Estimated by a model fitted to DFT

Crystal  Symmetry  System  Theory  Remark  Result
2H-WSe2  -  Hf on W's site next to Zn on W's site  ML-HSE06  shallow levels aren't counted  -2/-3 ionization level above the VBM 1.22 eV
β-Ga2O3  -  Y on the Ga site beside Al at a Ga site  estimated HSE06  -  charge-conserving binding energy for Al_Ga(0) + Y_Ga(0) → Al_Ga–Y_Ga(0) 0.04 eV
fluorite CaF2  -  C_Ca-Si_Ca pair  surrogate HSE06  -  energy released by the reaction C_Ca(-3) + Si_Ca(0) → C_Ca–Si_Ca(-3) 3.15 eV
h-BN  P63/mmc  nearest-neighbour configuration of the C_N substitutional defect and a single Co interstitial  ML-HSE06  -  energy lowering upon pairing, C_N(0) + Co_i(+1) → C_N–Co_i(+1) 2.26 eV